Values estimated by a neural network for materials that may not exist (not first-principles results):

Compound & Method & Remark & E_v(first layer) - E_v(second layer) [eV] \\
\hline
InxGa1−xP (x = 0.75)/Al0.875Ga0.125As0.6875Sb0.3125 interface on InP(110) & ML-HSE06+SOC & this method failed a lab check & -0.33 \\